Calculated results with some random noise added

[approximate HSE06] alpha-quartz SiO2 (P3221), S on O's site next to interstitial Cu: binding energy E_b (positive = bound) for E_F at midgap = 0.63 eV
[approximate HSE06] monoclinic hafnium oxide, Ca-Sn pair (Ca(Hf)–Sn(Hf)): binding energy E_b (positive = bound) for E_F at midgap = 0.02 eV
[approximate HSE06] beta-silicon nitride (P6_3/m), H-O pair (H(i)–O(i)): binding energy E_b (positive = bound) for neutral pair from neutral constituents = 2.64 eV
[approximate HSE06] 2H-WSe2 (P63/mmc), vacancy of W next to a vacancy of W: binding energy E_b (positive = bound) for neutral pair from neutral constituents = 2.39 eV